Q: What does ML-DFT (r2SCAN) give for H-doped Cu at 900 K?
A: The segregation free energy at grain boundaries (ΔF_seg) is -0.2 eV.

Task: estimate the ML-DFT (r2SCAN) result for O-doped Cu at 500 K.
Answer: segregation free energy at grain boundaries (ΔF_seg) -0.9 eV

Task: estimate the ML-DFT (r2SCAN) result for Cl-doped Pd at 600 K.
Answer: segregation free energy at grain boundaries (ΔF_seg) -0.9 eV

Q: What does ML-DFT (r2SCAN) give for Se-doped Cu at 900 K?
A: The segregation free energy at grain boundaries (ΔF_seg) is -0.8 eV.

Q: What does ML-DFT (r2SCAN) give for I in Ag at 400 K?
A: The segregation free energy at grain boundaries (ΔF_seg) is -0.7 eV.

Q: What does ML-DFT (r2SCAN) give for Pb-doped Pd at 500 K?
A: The segregation free energy at grain boundaries (ΔF_seg) is -0.4 eV.

Q: What does ML-DFT (r2SCAN) give for Ti-doped Pd at 850 K?
A: The segregation free energy at grain boundaries (ΔF_seg) is 0.0 eV.

Q: What does ML-DFT (r2SCAN) give for Tc-doped Ag at 750 K?
A: The segregation free energy at grain boundaries (ΔF_seg) is 0.0 eV.

Task: estimate the ML-DFT (r2SCAN) result for Zn-doped Co at 800 K.
Answer: segregation free energy at grain boundaries (ΔF_seg) -0.2 eV

Q: What does ML-DFT (r2SCAN) give for Sn-doped W at 900 K?
A: The segregation free energy at grain boundaries (ΔF_seg) is -1.5 eV.

Q: What does ML-DFT (r2SCAN) give for C-doped Al at 650 K?
A: The segregation free energy at grain boundaries (ΔF_seg) is -0.5 eV.

Q: What does ML-DFT (r2SCAN) give for O-doped Ni at 450 K?
A: The segregation free energy at grain boundaries (ΔF_seg) is -1.3 eV.

Task: estimate the ML-DFT (r2SCAN) result for Zr-doped Al at 500 K.
Answer: segregation free energy at grain boundaries (ΔF_seg) -0.5 eV

Q: What does ML-DFT (r2SCAN) give for Hf-doped Cu at 450 K?
A: The segregation free energy at grain boundaries (ΔF_seg) is -0.9 eV.

Task: estimate the ML-DFT (r2SCAN) result for Pb-doped Pt at 900 K.
Answer: segregation free energy at grain boundaries (ΔF_seg) -0.5 eV

Q: What does ML-DFT (r2SCAN) give for P in Ru at 500 K?
A: The segregation free energy at grain boundaries (ΔF_seg) is -1.4 eV.

Q: What does ML-DFT (r2SCAN) give for V-doped Ti at 850 K?
A: The segregation free energy at grain boundaries (ΔF_seg) is -0.2 eV.

Task: estimate the ML-DFT (r2SCAN) result for V-doped Rh at 700 K.
Answer: segregation free energy at grain boundaries (ΔF_seg) -0.1 eV

Q: What does ML-DFT (r2SCAN) give for Y-doped Ag at 550 K?
A: The segregation free energy at grain boundaries (ΔF_seg) is -0.4 eV.

Task: estimate the ML-DFT (r2SCAN) result for Au-doped Cu at 400 K.
Answer: segregation free energy at grain boundaries (ΔF_seg) -0.3 eV

Task: estimate the ML-DFT (r2SCAN) result for Rh-doped Cu at 700 K.
Answer: segregation free energy at grain boundaries (ΔF_seg) -0.1 eV

Q: What does ML-DFT (r2SCAN) give for B in hcp Co at 500 K?
A: The segregation free energy at grain boundaries (ΔF_seg) is -1.3 eV.

Task: estimate the ML-DFT (r2SCAN) result for Mg in Ti at 550 K.
Answer: segregation free energy at grain boundaries (ΔF_seg) -0.2 eV

Task: estimate the ML-DFT (r2SCAN) result for Ru-doped Mo at 900 K.
Answer: segregation free energy at grain boundaries (ΔF_seg) -0.9 eV